Rough figures, taken from calculations and perturbed at random

Formula  Space group  System  Method  Remark  Result
wurtzite GaN  -  nearest-neighbour configuration of In at a site normally held by Ga and one Ca atom in place of a host Ga atom  approximate HSE06  -  +1/0 thermodynamic level (from VBM) 0.12 eV
α-quartz SiO2  -  nearest-neighbour configuration of an extra H atom between lattice sites and B occupying one Si site  approximate HSE06  -  binding energy (positive if they attract) (Fermi level at the valence band's top) 0.12 eV
romarchite (SnO)  -  K on the Sn site next to N substituting for O  approximate HSE06  -  binding energy with the Fermi level at the valence band's top -0.88 eV
monoclinic HfO2  P21/c  nearest-neighbor pair of tantalum in place of one hafnium atom and a La_Hf substitution  approximate HSE06  -  reaction energy gain for La_Hf(-1) + Ta_Hf(+1) → La_Hf–Ta_Hf(0) 0.3 eV
ZnTe  -  +3 state of the La interstitial, zinc-blende  approximate r2SCAN  The r2SCAN search in the smaller supercell gave a path whose top lies 0.3 eV above this path's highest saddle in that same cell  energy barrier for diffusion (excluding formation) (in all three dimensions) 0.77 eV
β-Si3N4  -  substitutional B on the Si sublattice paired with a Si_N substitution  approximate HSE06  B_Si–Si_N(0) can rearrange into a lower defect; B_Si–Si_N can rearrange into a lower defect  binding energy associated with B_Si(-1) + Si_N(+1) → B_Si–Si_N(0) 1.67 eV
β-Ga2O3  -  nearest-neighbor pair of Zn in place of one Ga atom and a N_O substitution  approximate HSE06  N_O–Zn_Ga(+6) is lower with its parts further apart; N_O–Zn_Ga(+6) may not be converged; the host may rearrange around N_O–Zn_Ga(+4)  +6/+4 ionization level above the VBM 0.79 eV
rock-salt MgO  -  Ga_Mg-N_O complex  approximate HSE06  Ga_Mg–N_O(+4) may not be converged  binding energy (attraction positive) for Ga_Mg(+1) + N_O(+3) → Ga_Mg–N_O(+4) -0.94 eV
2H-AlN  -  Ca on Al's site next to a vacancy of N  approximate HSE06  -  transition level above valence band (+1/0) 1.42 eV
CoSi2  Fm-3m  vacancy-mediated In_Co (V_Co partner), fluorite-type  approximate r2SCAN  -  kinetic barrier to long-range diffusion (in all three dimensions) 3.45 eV
4H-SiC  -  nearest-neighbor pair of a vacant Si site and N at a C site  approximate HSE06  N_C–v_Si can rearrange into a lower defect; v_Si can rearrange into a lower defect  binding energy (attraction positive) for N_C(+1) + v_Si(-1) → N_C–v_Si(0) 1.33 eV
hafnon, HfSiO4  -  B-on-Si substitution directly beside a single Y atom replacing Hf  approximate HSE06  -  binding energy of the neutral pair 0.99 eV
zinc-blende GaAs  -  complex of Ga in place of one As atom and the As vacancy  approximate HSE06  Ga_As–v_As can rearrange into a lower defect; v_As can rearrange into a lower defect  binding energy of the pair in charge state +1 0.6 eV
InGaZnO4  P2/m  vacancy left by a missing Zn atom paired with the V_Zn defect at nearest-neighbour distance, an ordered alloy  approximate HSE06  v_Zn–v_Zn(0) can rearrange into a lower defect; v_Zn–v_Zn can rearrange into a lower defect  0/-1 charge-state transition energy above the VBM 1.63 eV
m-ZrO2  -  1NN complex of the Si_Zr substitutional defect with a single Ga atom replacing Zr  approximate HSE06  some electrons of Ga_Zr–Si_Zr(-3) may be the host's own; the host may rearrange around Ga_Zr–Si_Zr(-3)  ε(-1/-3) − E_V 5.07 eV
bixbyite In2O3  -  Si at a site normally held by In immediately neighbouring a single Zn atom replacing In  approximate HSE06  -  transition level above valence band (+1/0) 1.48 eV
alpha-Al2O3  R-3c  vacant Al site adjacent to a single H interstitial  approximate HSE06  the host may rearrange around v_Al–H_i(+2); the host may rearrange around v_Al–H_i(+1)  transition level above valence band (+2/+1) 1.25 eV
Sc2O3  -  Br(i) [-1], bixbyite  approximate HSE06  In r2SCAN a form with the displaced host atom further from the guest, or the host further rearranged, lies up to 1.2 eV below the lowest compact form  energy barrier for diffusion (excluding formation) (in all three dimensions) 2.09 eV
C-type Y2O3  -  Al atom occupying an Y site  approximate HSE06  -  +1/0 level, VBM-referenced 1.17 eV
silicon  -  single Pt atom replacing Si as a nearest neighbour of the Sn_Si substitutional defect  approximate HSE06  -  fixed-charge binding energy (q = +1) 0.03 eV
InP  F-43m  molybdenum migration by the interstitial mechanism, zinc-blende, charge +1, unpaired electrons: 5  approximate HSE06  The test that the top is a first-order saddle didn't settle  energy barrier for diffusion (excluding formation) (in all three dimensions) 0.34 eV
zircon, ZrSiO4  -  complex of F in place of one O atom and a vacant Zr site  approximate HSE06  the host may rearrange around F_O(-1); v_Zr(-4) may not be converged  equilibrium binding energy at the host's own trapped electron's level 0.22 eV
Ru  P63/mmc  germanium migration by the vacancy mechanism, hcp, on Ru's site, paired with a vacancy of Ru  approximate r2SCAN  -  rate-limiting migration barrier (in all three dimensions) 1.74 eV
La2O3  -  Br(i)(-1), hexagonal  approximate r2SCAN  -  migration barrier (within the (0 0 1) plane) 1.27 eV
wurtzite BeO  -  interstitial Na atom carrying total charge +1  approximate HSE06  -  migration barrier (within the (0 0 1) plane) 0.86 eV
zinc-blende ZnSe  -  vacancy-mediated Sc_Zn (V_Zn partner) with charge -1  approximate r2SCAN  -  migration barrier (in all three dimensions) 0.83 eV
sphalerite-type CdTe  -  single Cl atom replacing Te next to the Na_Cd substitutional defect  approximate HSE06  -  pair binding energy (Cl_Te(+1) + Na_Cd(-1) → Cl_Te–Na_Cd(0)) 0.98 eV
CuAu-I ordered InGaAs2  P-4m2  nearest-neighbour pair of the S_As substitutional defect and the Si-on-In substitution, an ordered alloy  approximate HSE06  -  neutral-state association energy -0.38 eV
cubic diamond (C)  -  Ge occupying one C site and one N atom in place of a host C atom on neighbouring sites  approximate HSE06  -  charge-conserving binding energy for Ge_C(0) + N_C(0) → Ge_C–N_C(0) 0.62 eV
2H-MoS2  P63/mmc  substitutional Ta on the Mo site paired with one Cl atom in place of a host S atom at nearest-neighbour distance  approximate HSE06  -  energy released by the reaction Cl_S(0) + Ta_Mo(-1) → Cl_S–Ta_Mo(-1) 0.32 eV
rhombohedral LaAlO3  -  Mg-on-Al substitution directly beside a vacancy on the La sublattice  approximate HSE06  -  binding energy with the Fermi level at the conduction band's bottom -0.3 eV
fluorite CaF2  -  vacancy of Ca next to interstitial F  approximate HSE06  the host may rearrange around v_Ca–F_i(+2); the host may rearrange around v_Ca(+1); a lower state of v_Ca(+1) may be missing; the host may rearrange around F_i(+1)  energy gain upon v_Ca(+1) + F_i(+1) → v_Ca–F_i(+2) 0.48 eV